Learned estimates of DFT results for known or invented materials.

1. TiLi2Cs2Fr6F14 [R-3c]: ML-r2SCAN hole mass 11.6 m_e
2. Rb2O [Fm-3m]: ML-r²SCAN+rVV10 hole mass 4.5 m_e
3. MgCu2GeTe4 [I-4]: ML-r²SCAN+rVV10 hole mass 0.50 m_e
4. CdNa2I2Br2 [Pnna]: ML-r²SCAN+rVV10 hole mass 2.00 m_e
5. FeNSi2O8 [I-4m2]: ML-r²SCAN+U hole mass 3.9 m_e
6. K2RbMg2H7 [I4/mmm]: ML-r²SCAN+rVV10 hole mass 1.36 m_e
7. VNa3OS3 [R3m]: ML-r²SCAN+rVV10 hole mass 2.61 m_e
8. H8Pb8S7Cl8O [R-3m]: ML-r²SCAN+rVV10 hole mass 2.40 m_e
9. Ni3In5Mg5Sr2O20 [P-1]: ML-r²SCAN+U hole mass 4.4 m_e
10. CaCrO(VO4) [C2/c]: ML-r²SCAN+U hole mass 3.3 m_e
11. Cs10O3Br4 [I4/mmm]: ML-r²SCAN+rVV10 hole mass 1.50 m_e
12. Zn6VO4(PO4)3 [P1]: ML-r2SCAN hole mass 8.4 m_e